Estimated by a model fitted to DFT

According to estimated r2SCAN+rVV10, Fm-3m YPo(100) on Pnnm CaBr2(100) (remark: this method failed a lab check: work of separation) has a work of interfacial separation of 0.35 J/m².